Machine-learning estimates, not calculations

compound; space group; case; method; result
monoclinic HfO2; P21/c; complex of Mo at a site normally held by Hf and a single Zr atom replacing Hf at nearest-neighbour separation; ML-HSE06; binding energy (attraction positive) for Mo_Hf(-3) + Zr_Hf(0) → Mo_Hf–Zr_Hf(-3) 0.05 eV
wurtzite AlN; P63mc; P_N-Zr_Al complex; ML-HSE06; complex binding energy, P_N(0) + Zr_Al(0) → P_N–Zr_Al(0) 0.28 eV
α-quartz SiO2; P3221; Cu_Si-H_i pair; surrogate HSE06; pair binding energy at total charge -1 3.65 eV
SiGe, ordered as zinc blende (the real alloy is random); -; extra, interstitial Ni atom beside N replacing a Ge atom; estimated HSE06; binding energy (positive if they attract) (N_Ge(+1) + Ni_i(0) → N_Ge–Ni_i(+1)) 0.47 eV
monoclinic ZrO2; -; P-on-Zr substitution in the first coordination shell of Na occupying one Zr site; estimated HSE06; pair binding energy for a Fermi level at the host's own trapped hole's level 0.18 eV
cubic Sc2O3; -; nearest-neighbour pair of an interstitial Ni atom and Y substituting for Sc; ML-estimated HSE06; binding energy, neutral complex from neutral partners 0.22 eV
silicon; -; P occupying one Si site in the first coordination shell of the Pd-on-Si substitution; surrogate HSE06; Fermi-level-dependent binding energy at the valence band's top 0.14 eV
diamond-cubic Ge; -; nearest-neighbour pair of a vacant Ge site and an extra Na atom between lattice sites; ML-estimated HSE06; charge-conserving binding energy for v_Ge(-1) + Na_i(+1) → v_Ge–Na_i(0) 0.72 eV
ZB GaAs; -; Ta on Ga's site next to interstitial Li; ML-estimated HSE06; binding energy associated with Ta_Ga(+2) + Li_i(+1) → Ta_Ga–Li_i(+3) -0.57 eV
wurtzite GaN; -; Nb on Ga's site next to a vacancy of Ga; ML-HSE06; binding energy of the neutral pair 4.36 eV
bixbyite In2O3; -; extra, interstitial oxygen atom beside fluorine in place of one oxygen atom; ML-predicted HSE06; binding energy associated with F_O(+1) + O_i(0) → F_O–O_i(+1) 0.21 eV
4H-SiC; -; nearest-neighbor pair of a C_i interstitial and Bi in place of one Si atom; ML-predicted HSE06; energy gain upon Bi_Si(+1) + C_i(0) → Bi_Si–C_i(+1) 0.1 eV
alpha-SnO; P4/nmm; complex of Ga in place of one Sn atom and Nb substituting for Sn; estimated HSE06; charge-conserving binding energy for Ga_Sn(0) + Nb_Sn(+1) → Ga_Sn–Nb_Sn(+1) 0.08 eV
wurtzite ZnO; -; Ta substituting for Zn paired with one Ni atom in an interstitial position at nearest-neighbour distance; estimated HSE06; binding energy (positive if they attract) (Ta_Zn(+1) + Ni_i(0) → Ta_Zn–Ni_i(+1)) 0.17 eV
α-Al2O3; R-3c; vanadium at an interstitial site complexed with a K-on-Al substitution; ML-estimated DFT-HSE06; binding energy (positive if they attract) (K_Al(-2) + vanadium_i(0) → K_Al–vanadium_i(-2)) 0.51 eV
CuAu-type InGaAs2; -; nearest-neighbor pair of yttrium substituting for indium and sulfur replacing an arsenic atom, an ordered alloy; ML-predicted HSE06; binding energy of the +1 complex 0.2 eV
rutile GeO2; -; first-neighbour pair formed by substitutional Ga on the Ge site and the Zr-on-Ge substitution; surrogate HSE06; defect-pair binding energy for Ga_Ge(0) + Zr_Ge(0) → Ga_Ge–Zr_Ge(0) 0.11 eV
β-Ga2O3; C2/m; Ga on the O site next to In on the Ga site; estimated HSE06; binding energy (positive if they attract) (Ga_O(-1) + In_Ga(0) → Ga_O–In_Ga(-1)) 0.11 eV
Hf0.5Zr0.5O2 in hafnia's polar orthorhombic form, with Hf and Zr in alternate (001) planes; -; Re_Zr-Si_Zr pair; ML-predicted HSE06; neutral-state association energy 0.09 eV
sinoite (Si2N2O); -; Lu_Si substitution beside F at an O site; surrogate HSE06; fixed-charge binding energy (q = 0) 2.03 eV
zinc-blende GaP; F-43m; Zn on Ga's site next to interstitial Na; ML-estimated HSE06; binding energy (positive if they attract) (Zn_Ga(-1) + Na_i(+1) → Zn_Ga–Na_i(0)) 0.5 eV
zinc-blende ZnTe; -; extra O atom between lattice sites with one Ti atom in place of a host Zn atom as its nearest neighbour; estimated HSE06; pair binding energy at total charge 0 0.34 eV
InGaZnO4; P2/m; nearest-neighbor pair of Si substituting for Ga and Ge on the Zn site, an ordered alloy; surrogate HSE06; neutral complex dissociation energy -0.62 eV
cubic BN; -; nearest-neighbor pair of a Fe interstitial and a B vacancy; ML-estimated HSE06; complex binding energy, v_B(-3) + Fe_i(+1) → v_B–Fe_i(-2) 5.22 eV
diamond (C); -; Al_C-Cr_i pair; surrogate HSE06; fixed-charge binding energy (q = +1) 3.31 eV
hexagonal La2O3; -; Sn in place of one La atom next to an extra, interstitial C atom; surrogate HSE06; E_B (neutral) 1.92 eV
fluorite CeO2; -; Ta on Ce's site next to interstitial Cr; ML-predicted HSE06; complex binding energy with E_F at mid-gap 0.3 eV
hafnon, HfSiO4; -; nearest-neighbour configuration of the O vacancy and a single K atom replacing Si; surrogate HSE06; energy released by the reaction K_Si(-3) + v_O(+2) → K_Si–v_O(-1) 5.72 eV
tungstenite (WS2); P63/mmc; Sn_W-K_i pair; ML-HSE06; fixed-charge binding energy (q = 0) 0.54 eV